Surrogate-model predictions for known or invented materials (not simulated directly).

rhombohedral FeNbNi2O6 (space group R3) by ML-r2SCAN+U -> modulus of rigidity 80 GPa
tetragonal AlGe3La2Rh4 (space group P-4m2) by ML-DFT (r2SCAN) -> modulus of rigidity 38 GPa
monoclinic I6NaTl5 (space group C2/m) by ML-r2SCAN+rVV10 -> modulus of rigidity 7 GPa
tetragonal Al3Mn2Si2 (space group I4/mmm) by ML-DFT (r2SCAN) -> modulus of rigidity 110 GPa
Sc4Rh7As6 (space group Im-3m) by ML-DFT (PBEsol) -> modulus of rigidity 72 GPa
tetragonal At5Hg6Se4Tl (space group I4/m) by ML-r2SCAN+rVV10 -> modulus of rigidity 8 GPa
triclinic CuO4PbSiTl (space group P-1) by ML-r2SCAN+U -> modulus of rigidity 11 GPa
tetragonal Cl4H2KTl (space group I422) by ML-DFT (r2SCAN) -> modulus of rigidity 6 GPa